Estimates for ideal, clean interfaces

{"formula": "tetragonal Pt₂Si (101) deposited on low-temperature CrI₃ (0001)", "xc": "surrogate r2SCAN+rVV10", "remark": "this method failed a lab check: work of separation", "work of separation [J/m²]": 0.89}
{"formula": "F-43m TiNiSn(100) on C2/c Li3TaO4(001)", "xc": "surrogate r2SCAN+rVV10", "work of separation [J/m²]": 1.25}
{"formula": "α-Ti₂Se (100) deposited on cubic TmAu (100)", "xc": "surrogate r2SCAN+rVV10", "work of separation [J/m²]": 2.99}
{"formula": "tetragonal WSi₂ (101) deposited on orthorhombic BaAg₂ (112)", "xc": "surrogate r2SCAN+rVV10", "work of separation [J/m²]": 2.09}
{"formula": "cubic TiC (100) deposited on cubic MgSe₂ (100)", "xc": "surrogate r2SCAN+rVV10", "remark": "this method failed a lab check: work of separation", "work of separation [J/m²]": 0.6}
{"formula": "tetragonal CuAl₂ (110) deposited on face-centered cubic Au (100)", "xc": "surrogate r2SCAN+rVV10", "work of separation [J/m²]": 2.95}
{"formula": "C11b TaNi₂ (001) deposited on cubic SrMg (110)", "xc": "surrogate r2SCAN+rVV10", "work of separation [J/m²]": 2.75}
{"formula": "I-42m Cu2ZnGeS4(001) on Cmcm Ta3N5(110)", "xc": "surrogate r2SCAN+rVV10", "work of separation [J/m²]": 0.93}
{"formula": "monoclinic TaS₃ (101̄) deposited on trigonal Ho₂O₂Se (0001)", "xc": "surrogate r2SCAN+rVV10", "remark": "this method failed a lab check: work of separation", "work of separation [J/m²]": 0.36}
{"formula": "Cu3Au-type VIr₃ (100) deposited on orthorhombic Sb₂Se₃ (100)", "xc": "surrogate r2SCAN+rVV10", "remark": "this method failed a lab check: work of separation", "work of separation [J/m²]": 3.02}
{"formula": "cubic YPd₃ (100) deposited on cubic BAs (100)", "xc": "surrogate r2SCAN+rVV10", "remark": "this method failed a lab check: work of separation", "work of separation [J/m²]": 2.87}
{"formula": "Na(110) on TiO2(110) (rutile structure)", "xc": "surrogate r2SCAN+rVV10", "remark": "this method failed a lab check: a work of adhesion's change between two substrates", "work of separation [J/m²]": 1.61}
{"formula": "hexagonal Zr (0001) deposited on hexagonal Na₃P (101̄0)", "xc": "surrogate r2SCAN+rVV10", "remark": "this method failed a lab check: work of separation", "work of separation [J/m²]": 1.21}
{"formula": "Ti (0001) bonded to NiGe (111) (MnP type)", "xc": "surrogate r2SCAN+rVV10", "remark": "this method has passed no lab check, and failed one on pairs that react", "work of separation [J/m²]": 4.2}
{"formula": "Pm-3m FeNi3(111) on Fd-3m ScNi2(111)", "xc": "surrogate r2SCAN+rVV10", "work of separation [J/m²]": 4.7}
{"formula": "hexagonal Ti₂GaC (0001) deposited on rhombohedral Sr₂NI (101̄4)", "xc": "surrogate r2SCAN+rVV10", "remark": "this method failed a lab check: work of separation", "work of separation [J/m²]": 1}